These calculated values have been blurred a little, so none is exact.

According to approximate r²SCAN+rVV10, the work of separation for Mn₂Au (001) on a SiGe (110) substrate (remark: this method failed a lab check: work of separation) equals 3.12 J/m².
Q: What is the approximate HSE06 transition level above valence band (+1/0) for the fluorine-lanthanum pair (F_O–La_Zr) in zircon-type ZrSiO₄? A: 0.71 eV.
For the nitrogen-vacancy pair (N_C–Va_C) in 4H-SiC, we find the approximate r2SCAN lowest energy found relative to the nearest pair (charge +1, 4.35 Å apart) to be -0.11 eV.
Note that the approximate r2SCAN transition level above valence band (+1/0) for Si on Sn's site in rutile SnO2 (P42/mnm) is about 0.3 eV.
Estimated migration barrier (in all three dimensions) for carbon hopping between interstitial positions in zincblende ZnSe (q = +2) (approximate r2SCAN): 0.1 eV.
With the approximate r2SCAN functional, the upper bound on the migration barrier (in all three dimensions) for Au migration by the interstitial mechanism in BeO (P63mc, wurtzite, charge -1) (remark: In r2SCAN a form with the displaced host atom further from the guest, or the host further rearranged, lies up to 0.3 eV below the lowest compact form) works out to about 2.10 eV.
The table lists the approximate HSE06 migration barrier (within the (0 0 1) plane) for sodium hopping between interstitial positions in bulk 2H-MoS₂ (q = +1) (remark: r2SCAN's barrier changed by -0.16 eV from the smaller supercell to the larger, so it may not be converged in the cell's size) as 1.29 eV.
Property: migration barrier (within the (0 0 1) plane); system: Va_Y-mediated In_Y diffusion in rhombohedral YOF (q = -3); approximate HSE06 value: 2.86 eV.
For largely disordered AlY on amorphous ZrO2 with 2 O/nm² between them (remark: a learned potential made the glass), approximate r2SCAN gives the unrelaxed work of separation as 4.10 J/m².
